ML-r2SCAN predicts that rhombohedral Hf1 Rb3 Sc3 Se8 (#166) has an average electron effective mass of 0.75 mₑ.

ML-PBEsol predicts that hexagonal C2 Ge2 Ta3 (#187) has an electron-phonon resistivity at 300 K of 23.7 uOhm cm.

an ML model of the study of adsorption in HSE06 (starting from r2SCAN's structures) predicts that a (011)-oriented surface of monoclinic Cu1 Na2 Ni1 Sn2 (#14) has an E_ads(H) from HSE06 of -0.43 eV.

ML-r2SCAN predicts that monoclinic As3 Cs1 O12 Th2 (#15) has a clamped-ion permittivity ε_∞ computed with the r2SCAN functional of 3.40.

ML-r2SCAN gives hexagonal Ge3 S1 Sc5 (#193) an electron-phonon resistivity at 300 K of 104 uOhm cm.

ML-r2SCAN+rVV10 predicts that trigonal ordered CdSnAs₁.₅P₀.₅ (#164) has a ΔH_f of -0.07 eV per atom.

ML-r2SCAN+rVV10 with HSE06 band edges predicts that ZrNi₃(101̄1) [P6₃/mmc] on CdS(100) [F4̄3m] (remark: this method failed a lab check) has an n-type SBH of 0.51 eV.

ML-r2SCAN with HSE06 band edges gives YGa2 on F-terminated diamond(111) (remark: this method failed a lab check) an n-type SBH of 0.43 eV.

ML-RPBE gives the (01-12) surface of TiNi3Si2 (P-3m1) a RPBE adsorption energy of O of -1.47 eV.

ML-r2SCAN+rVV10 gives monoclinic Ge13 H15 N3 O2 (#11) an effective hole mass of 1.48 mₑ.

ML-r2SCAN+rVV10 with HSE06 band edges predicts that Cs(100) [Im3̄m] on CaSb₂O₆(101̄1) [P3̄1m] (remark: this method failed a lab check) has an n-type SBH of 0.24 eV.

ML-HSE06 with spin–orbit coupling predicts that the Zn₀.₂₅Mg₀.₇₅S/GaAs₀.₇₅P₀.₂₅ heterojunction, strained to GaAs (001) (remark: this method failed a lab check) has a valence band discontinuity ΔE_v (positive if higher in the first layer) of -2.14 eV.

ML-HSE06 gives orthorhombic K2 O1 Se3 U1 (#71) a predicted electronic band gap of 1.16 eV.

ML-r2SCAN predicts that a neutral hafnium vacancy in monoclinic Hf1 Ni3 Si4 (#11) (Hf-rich growth conditions) has a ΔE_f of 3.51 eV.

ML-r2SCAN+rVV10 gives cubic ordered Sr₀.₂₅Ca₀.₇₅Pb₃O₄ (#215) a predicted electronic band gap of 1.95 eV.

ML-r2SCAN gives the (102) surface of LaCuS2 (P21/c) an ionisation energy of 4.62 eV.